Estimated by a model fitted to DFT

estimated DFT-HSE06 predicts that C on O's site next to interstitial H in theta-Al2O3 (C2/m) has a binding energy (positive if they attract) (C_O(-1) + H_i(+1) → C_O–H_i(0)) of 2.3 eV.
ML-predicted DFT-HSE06 gives a tin-for-germanium substitution complexed with an arsenic-for-germanium substitution in argutite (GeO₂) a binding energy (positive if they attract) (As_Ge(-1) + Sn_Ge(0) → As_Ge–Sn_Ge(-1)) of 0.01 eV.
estimated DFT-HSE06 predicts that interstitial vanadium complexed with a germanium-for-yttrium substitution in C-type Y₂O₃ has a binding energy (positive if they attract) (between neutral defects) of 3.11 eV.
ML-estimated DFT-HSE06 predicts that a sodium-for-aluminum substitution complexed with a gallium-for-aluminum substitution in AlN has a binding energy (positive if they attract) (between neutral defects) of 0.07 eV.
ML-estimated DFT-HSE06 predicts that an antimony-for-carbon substitution complexed with a nitrogen-for-carbon substitution in 4H-SiC has a binding energy (positive if they attract) (N_C(+1) + Sb_C(+1) + 2 e⁻ → N_C–Sb_C(0)) of 0.56 eV.
surrogate DFT-HSE06 predicts that a magnesium-for-tin substitution complexed with a potassium-for-tin substitution in cassiterite (SnO₂) has a binding energy (positive if they attract) (K_Sn(-1) + Mg_Sn(0) → K_Sn–Mg_Sn(-1)) of 2.24 eV.
ML-DFT-HSE06 gives interstitial manganese complexed with silver at a substitutional site in Si a binding energy (positive if they attract) (between neutral defects) of 2.03 eV.
ML-estimated DFT-HSE06 predicts that a vacant oxygen site complexed with a cadmium-for-zirconium substitution in baddeleyite (ZrO₂) has a binding energy (positive if they attract) (Cd_Zr(0) + v_O(+2) → Cd_Zr–v_O(+2)) of 1.01 eV.
ML-predicted DFT-HSE06 gives a lanthanum-for-zirconium substitution complexed with a calcium-for-hafnium substitution in HfZrO₄ (Pc) (an ordered alloy) a binding energy (positive if they attract) (Ca_Hf(0) + La_Zr(+1) → Ca_Hf–La_Zr(+1)) of 0.8 eV.
ML-estimated DFT-HSE06 gives interstitial arsenic complexed with a nickel-for-gallium substitution in CuAu-I ordered InGaAs₂ (P4̄m2) (an ordered alloy) a binding energy (positive if they attract) (between neutral defects) of 1.34 eV.
ML-predicted DFT-HSE06 predicts that interstitial lithium complexed with an oxygen-for-nitrogen substitution in GaN has a binding energy (positive if they attract) (O_N(+1) + Li_i(+1) → O_N–Li_i(+2)) of -0.55 eV.
ML-predicted DFT-HSE06 gives a titanium-for-zinc substitution complexed with a gallium-for-zinc substitution in ZnO a binding energy (positive if they attract) (Ga_Zn(+1) + Ti_Zn(+1) → Ga_Zn–Ti_Zn(+2)) of -0.51 eV.